Machine-learning estimates, not calculations

According to ML-HSE06, an empty Hf lattice site as a nearest neighbour of the N_O substitutional defect in HfZrO4 in Pc (an ordered alloy) (remark: shallow levels aren't counted) has a ε(-3/-5) − E_V of 3.03 eV.

According to ML-HSE06, a single C atom replacing O directly beside the Mo_Y substitutional defect in bixbyite Y2O3 has a binding energy at E_F = mid-gap of 1.67 eV.

According to surrogate HSE06, Mg substituting for Sc immediately neighbouring Ga on the O sublattice in bixbyite Sc2O3 has a fixed-charge binding energy (q = -2) of 0.08 eV.

At the ML-r²SCAN level, vanadium hopping between interstitial positions in titanium(IV) oxide in I4_1/amd (anatase, +3 charge state) shows a migration barrier of 1.11 eV.

At the ML-HSE06 level, Si on O's site next to Y on Zn's site in crystalline InGaZnO4, with Ga and Zn ordered in rows (remark: shallow levels aren't counted) shows a transition level below conduction band (+2/+1) of 1.4 eV.

At the ML-predicted HSE06 level, Ga at a site normally held by N adjacent to a single Ta atom replacing Al in wurtzite AlN (remark: shallow levels aren't counted) shows a ε(+4/+3) − E_V of 0.79 eV.

At the surrogate HSE06 level, the nearest-neighbour pair of an extra Fe atom between lattice sites and an interstitial C atom in 4H-SiC shows a charge-conserving binding energy for C_i(-1) + Fe_i(0) → C_i–Fe_i(-1) of 2.07 eV.

According to surrogate HSE06, the Hf_Si-Re_Hf pair in hafnon, HfSiO4 has a binding energy when E_F lies at mid-gap of 0.47 eV.

At the surrogate r2SCAN level, Se atom at an interstitial site in the 0 charge state in InGaAs2 (ordered zinc-blende) shows a migration barrier of 0.65 eV.

At the ML-HSE06 level, Ti interstitial, q = +2 in Cu2O (cuprite) shows a migration barrier of 0.74 eV.

According to ML-HSE06, C occupying one O site paired with the Fe-on-Al substitution at nearest-neighbour distance in rhombohedral LaAlO3 in R-3c has an association energy for C_O(-2) + Fe_Al(0) → C_O–Fe_Al(-2) of 0.52 eV.

At the ML-HSE06 level, the 1NN complex of Cr at an interstitial site with Sn occupying one Hf site in monoclinic HfO2 shows a charge-neutral pair binding energy of 0.34 eV.

According to estimated HSE06, Cu substituting for In paired with the Si_In substitutional defect at nearest-neighbour distance in zinc-blende InP in F-43m has a complex binding energy for total charge 0 of 0.4 eV.

At the surrogate r2SCAN level, Be(i), q = +2 in WS2 (bulk 2H) shows a rate-limiting migration barrier of 0.66 eV.

At the surrogate r2SCAN level, Ta_Zn–V_Zn pair with charge 0 in ZnS in F-43m (zinc-blende) shows a hopping barrier for long-range diffusion of 1.71 eV.

According to ML-estimated HSE06, Cd occupying one Al site and Zn on the Al sublattice side by side in zinc-blende AlAs in F-43m has a binding energy evaluated at the conduction band's bottom of -0.37 eV.

At the surrogate HSE06 level, a complex of a single Li atom replacing Ga and Cu substituting for Ga at nearest-neighbour separation in wurtzite GaN (remark: shallow levels aren't counted) shows a distance of the -1/-2 level below the conduction band of 1.91 eV.

At the surrogate HSE06 level, B on Al's site next to a vacancy of O in α-Al2O3 in R-3c shows a binding energy of the complex formed via B_Al(+1) + v_O(+2) → B_Al–v_O(+3) of 0.77 eV.

According to surrogate HSE06, a complex of the Ga vacancy and a Cl atom at an interstitial site in zinc-blende GaAs has an energy released by the reaction v_Ga(-3) + Cl_i(+1) → v_Ga–Cl_i(-2) of 2.08 eV.

According to surrogate HSE06, the Al_Ti-Zr_Sr pair in tetragonal SrTiO3 has a complex binding energy for total charge +3 of 0.12 eV.

At the surrogate r2SCAN level, diffusing As interstitials with charge -1 in β-Ga2O3 shows a long-range migration barrier of 0.5 eV.

At the surrogate r2SCAN level, substitutional F on the Te sublattice diffusing with a Te vacancy carrying total charge +3 in ZnTe (zinc-blende) shows a kinetic barrier to long-range diffusion of 1.38 eV.

At the ML-HSE06 level, Si on Be's site next to Zr on Be's site in wurtzite BeO (remark: shallow levels aren't counted) shows a CBM-referenced depth of ε(0/-2) of 1.56 eV.

At the ML-r2SCAN level, substitutional Ta on the B sublattice diffusing with a B vacancy in charge state -1 in zinc-blende BAs shows a long-range migration barrier of 3.78 eV.

At the estimated r2SCAN level, mobile interstitial Ga in the -1 charge state in zircon, ZrSiO4 shows a migration enthalpy of 0.55 eV.

At the ML-estimated HSE06 level, a Be atom occupying a C site next to Fe substituting for C in diamond (C) (remark: shallow levels aren't counted) shows a transition level above valence band (-1/-2) of 4.95 eV.

At the ML-HSE06 level, the nearest-neighbour pair of B at a site normally held by Si and the Cr interstitial in α-quartz SiO2 shows a binding energy (positive if they attract) (B_Si(-1) + Cr_i(+2) → B_Si–Cr_i(+1)) of 3.77 eV.

According to ML-estimated r2SCAN, B(Ga) diffusing via V(Ga) with charge -2 in GaSb in F-43m (zinc-blende) has a migration barrier of 2.03 eV.

At the estimated r2SCAN level, Cr_int with charge +2 in wurtzite ZnO shows a migration enthalpy of 0.89 eV.

At the surrogate HSE06 level, substitutional Al on the Cd site adjacent to O on the Te sublattice in zinc-blende CdTe shows a binding energy (positive if they attract) (Al_Cd(+1) + O_Te(0) + 2 e⁻ → Al_Cd–O_Te(-1)) of 0.17 eV.

According to ML-HSE06, the B_In-C_O pair in bixbyite In2O3 (remark: shallow levels aren't counted) has a +6/+4 level, VBM-referenced of 1.44 eV.

At the surrogate HSE06 level, Mg at a site normally held by Ge immediately neighbouring Cl substituting for O in α-quartz GeO2 shows an energy gain upon Cl_O(+1) + Mg_Ge(-1) → Cl_O–Mg_Ge(0) of 2.01 eV.